FGaS in P3m1, trigonal by ML-r2SCAN+rVV10 -> m_h* 1.39 m_0
LiFeH3 (lithium iron hydride) in Pm-3m, cubic by ML-DFT-r2SCAN -> m_h* 6.3 m_0
C20H14Cl4O4 in P-1, triclinic by ML-r2SCAN+rVV10 -> m_h* 6.5 m_0
Ca2ClNbO8Te2 in P2_1, monoclinic by ML-DFT-r2SCAN -> m_h* 6.5 m_0
OTe2Y2 in C2/m, monoclinic by ML-DFT-r2SCAN -> m_h* 0.48 m_0
YGaTe2 (yttrium gallium telluride) in P2_1/m, monoclinic by ML-r2SCAN+rVV10 -> m_h* 0.318 m_0
Cl2F2Na2Zn in C2/m, monoclinic by ML-DFT-r2SCAN -> m_h* 2.64 m_0
KNiAsO4·8H2O in Amm2, orthorhombic by ML-r2SCAN+rVV10 -> m_h* 12.4 m_0
barium zinc tantalate in C2/m, monoclinic by ML-r2SCAN+U -> m_h* 1.81 m_0
BaGd2O10Si3 in P2_1/m, monoclinic by ML-DFT-r2SCAN -> m_h* 8.6 m_0
Mg3Zn2Hg5S10 in Pna21 by ML-DFT-r2SCAN -> m_h* 1.33 m_0
Ga4Se5SrTe in R-3, rhombohedral by ML-DFT-r2SCAN -> m_h* 1.21 m_0
AgBr12Cs4LiMoTi in P1, triclinic by ML-r2SCAN+U+rVV10 -> m_h* 4.4 m_0
Ca4Sn3Te2S14 in C2/m by ML-r2SCAN+rVV10 -> m_h* 1.31 m_0
Ag2ZnF4 in Fd-3m by ML-r2SCAN+rVV10 -> m_h* 6.0 m_0
CaBiTaO5 (calcium bismuth tantalum oxide) in P2_1, monoclinic by ML-DFT-r2SCAN -> m_h* 3.3 m_0
BiAuSe3 (bismuth gold selenide) in Pnma, orthorhombic by ML-HSE06 with spin-orbit coupling where it matters, averaged at 300 K, over all directions -> ⟨m_h*⟩ (HSE06) 0.68 m_0
Nb2Fe4MoO14 in Pnnm by ML-r2SCAN+U -> m_h* 3.5 m_0
PbAgF5 (lead silver fluoride) in C2/c, monoclinic by ML-r2SCAN+rVV10 -> m_h* 4.3 m_0
GeS3Se in P1, triclinic by ML-r2SCAN+rVV10 -> m_h* 1.76 m_0
FrPt2Te3 in R-3m by ML-r2SCAN+rVV10 -> m_h* 0.87 m_0
Al7As4P4Sc in R-3m, rhombohedral by ML-r2SCAN+rVV10 -> m_h* 0.62 m_0
ordered Ba0.5Ca0.5TcO3 in Pm-3m, cubic by ML-DFT-r2SCAN -> m_h* 1.94 m_0
Ba4CuN3 in P21/c by ML-DFT-r2SCAN -> m_h* 2.07 m_0